Machine-learning estimates, not calculations

{"compound": "TiAl3(001) deposited on Ba3TiS5(001)", "method": "surrogate r2SCAN+rVV10", "remark": "this method failed a lab check: work of separation", "W_sep [J/m2]": 1.1}
{"compound": "LiPd(10-10) deposited on CuAlTe2(110)", "method": "surrogate r2SCAN+rVV10", "remark": "this method failed a lab check: work of separation", "W_sep [J/m2]": 1.6}
{"compound": "Nb6C5(11-1) deposited on PaN(111)", "method": "surrogate r2SCAN+rVV10", "W_sep [J/m2]": 4}
{"compound": "TiSe(10-10) deposited on InGaP2(112) [zincblende (110)]", "method": "surrogate r2SCAN+rVV10", "remark": "this method failed a lab check: work of separation", "W_sep [J/m2]": 0.5}
{"compound": "I4/mmm HfH2(112) on Immm V3B4(001)", "method": "surrogate r2SCAN+rVV10", "W_sep [J/m2]": 3.5}
{"compound": "Zr2InN(0001) deposited on RbLuO2(0001)", "method": "surrogate r2SCAN+rVV10", "remark": "this method failed a lab check: work of separation", "W_sep [J/m2]": 0.6}
{"compound": "I4/mmm Pt2Si(112) on Fm-3m LiH(100)", "method": "surrogate r2SCAN+rVV10", "remark": "this method failed a lab check: work of separation", "W_sep [J/m2]": 1.2}
{"compound": "SiS2(100) deposited on PtS2(0001)", "method": "surrogate r2SCAN+rVV10", "W_sep [J/m2]": 0.1}
{"compound": "NdHg(111) deposited on fcc Co(111)", "method": "surrogate r2SCAN+rVV10", "W_sep [J/m2]": 2.8}
{"compound": "P213 PtAl(100) on Immm V3B4(001)", "method": "surrogate r2SCAN+rVV10", "W_sep [J/m2]": 3.7}
{"compound": "La(111)/TiC(110) interface", "method": "surrogate r2SCAN+rVV10", "remark": "this method has passed no lab check, and failed one on pairs that react", "W_sep [J/m2]": 3.7}
{"compound": "P-3m1 Mg3Nb6O11(11-20) on Fm-3m SrO(100)", "method": "surrogate r2SCAN+rVV10", "W_sep [J/m2]": 1.2}
{"compound": "PtTe2(0001) deposited on BaNbO3(111)", "method": "surrogate r2SCAN+rVV10", "W_sep [J/m2]": 1.7}
{"compound": "Pt(001) on Ga2O3(0001) (corundum structure)", "method": "surrogate r2SCAN+rVV10", "remark": "this method failed a lab check: a work of adhesion's change between two substrates", "W_sep [J/m2]": 1.3}
{"compound": "P63/mmc Zr(0001) on I4/mmm Pt2Si(100)", "method": "surrogate r2SCAN+rVV10", "W_sep [J/m2]": 4.3}
{"compound": "Ti3Se4(10-10) deposited on V3Ge(100)", "method": "surrogate r2SCAN+rVV10", "W_sep [J/m2]": 2.4}
{"compound": "YSb(100) deposited on Ir(111)", "method": "surrogate r2SCAN+rVV10", "W_sep [J/m2]": 2.8}
{"compound": "Pb(111)/VN(001) interface", "method": "surrogate r2SCAN+rVV10", "remark": "this method has passed no lab check, and failed one on pairs that react", "W_sep [J/m2]": 0.9}
{"compound": "ZrB2(0001) deposited on Y6WO12(11-20)", "method": "surrogate r2SCAN+rVV10", "remark": "this method failed a lab check: work of separation", "W_sep [J/m2]": 1.8}
{"compound": "Fm-3m Cu(110) on Cmcm BaZnOS(110)", "method": "surrogate r2SCAN+rVV10", "remark": "this method failed a lab check: work of separation", "W_sep [J/m2]": 1.7}
{"compound": "Cu(111) deposited on LaP(100)", "method": "surrogate r2SCAN+rVV10", "remark": "this method failed a lab check: work of separation", "W_sep [J/m2]": 1.8}
{"compound": "Co2Si(001) deposited on CsAuCl3(001)", "method": "surrogate r2SCAN+rVV10", "remark": "this method failed a lab check: work of separation", "W_sep [J/m2]": 0.4}
{"compound": "AlSb(110) deposited on Sb2Te3(0001)", "method": "surrogate r2SCAN+rVV10", "W_sep [J/m2]": 0.2}
{"compound": "ThRh3(100) deposited on TlInSe2(110)", "method": "surrogate r2SCAN+rVV10", "remark": "this method failed a lab check: work of separation", "W_sep [J/m2]": 2.7}